Estimated by a model fitted to DFT

Within surrogate r2SCAN+rVV10, sodium chloride (100) (Fm-3m) with a SrGa4 (112) (I4/mmm) overlayer (remark: this method failed a lab check: work of separation) is found to have a separation work of 0.31 J/m².
cadmium selenide (10-10) (P6_3mc) with a tantalum diarsenide (10-1) (C2/m) overlayer was studied in surrogate r2SCAN+rVV10 (remark: this method failed a lab check: work of separation), where its separation work equals 0.62 J/m².